Machine-learning estimates for known or invented materials (not simulated directly).

Y$_2$Cu$_2$Sn (P4/mbm); ML-DFT-r2SCAN; modulus of elasticity in tension: 101 GPa